Estimates for ideal, clean interfaces

[ML-estimated r²SCAN+rVV10] film of NdMg2(111) on Nb3Ge(111): work of separation = 2.72 J m⁻²
[ML-estimated r²SCAN+rVV10] P63/mmc Ti2AlC(0001) on Im-3m Nb(110): work of separation = 4.51 J m⁻²
[ML-estimated r²SCAN+rVV10] film of LuN(100) on Sr4As2O(001): work of separation = 0.61 J m⁻²
[ML-estimated r²SCAN+rVV10] Pt(111)/GaN(11−20) (wurtzite type) (remark: this method failed its lab check): work of separation = 2.26 J m⁻²